## tetragonal Pb3Sn2Se8 (space group I4/mcm)
ML-r²SCAN results
hole effective mass in the ab plane: 0.7 m_e

## trigonal HfYAsO6 (space group P-31c)
ML-r²SCAN results
hole effective mass in the ab plane: 7 m_e

## trigonal TiGeMoO6 (space group P-31c)
ML-r²SCAN+U results
hole effective mass in the ab plane: 4 m_e

## trigonal CrLuTeO6 (space group P-31c)
ML-r²SCAN+U results
hole effective mass in the ab plane: 6 m_e

## Li3Sb (space group P63/mmc)
ML-r²SCAN+rVV10 results
hole effective mass in the ab plane: 0.5 m_e

## tetragonal Mn4Cd8Ba5O21 (space group I4/m)
ML-r²SCAN+U results
hole effective mass in the ab plane: 6 m_e

## NaLiSr2Cl6 (space group R3)
ML-r²SCAN+rVV10 results
hole effective mass in the ab plane: 7 m_e

## trigonal GaMg3Rb2GeH7 (space group P3m1)
ML-r²SCAN results
hole effective mass in the ab plane: 0.8 m_e